# Values estimated by a neural network

| Compound | Space group | Case | Method | Ionization potential [eV] |
|---|---|---|---|---|
| GeK2O26S8 (010) | P-1 | from the bulk band edges | ML-HSE06 hybrid DFT | 9.59 |
| Ag2ZnSiS2Se2 | Fmm2 | (010) surface, from the bulk band edges | ML-r2SCAN meta-GGA | 5.75 |